Surrogate-model predictions

Crystal; Space group; Case; Method; Migration barrier [eV]
4H-silicon carbide; P6_3mc, #186; vacancy-assisted diffusion of substitutional F on Si sites, 2- charge state; estimated DFT-r2SCAN; 5.32